Compound, Functional, Remark, "Φm,eff [eV]"
amorphous HfO2 with an In3Re overlayer, ML-r²SCAN, a learned potential made the glass; this method failed a lab check, 3.97